Surrogate-model predictions

formula & method & interface separation energy [J/m²] \\
\hline
cubic YMg(110) on tetragonal Pt$_3$Ge(211) & estimated r2SCAN+rVV10 & 4.1 \\
P63/mmc Al5C3N(0001) on Pnma LaGaO3(110) & estimated r2SCAN+rVV10 & 1.1 \\
rhombohedral RbSmS$_2$(10$\bar{1}$1) on β-YSF(10$\bar{1}$0) & estimated r2SCAN+rVV10 & 0.6 \\
hexagonal NiSb(10$\bar{1}$1) on orthorhombic AuSn$_4$(001) & estimated r2SCAN+rVV10 & 1.9 \\